crystal  theory  remark  Schottky barrier Φn [eV]
single-layer Bi2Te3 on a Pt3Sn(111) electrode  ML-r²SCAN+rVV10 with HSE06 band edges  this method failed a lab check  -0.49
monolayer ZrSe2 on NbS2  ML-r²SCAN+rVV10 with HSE06 band edges  this method failed a lab check  1.05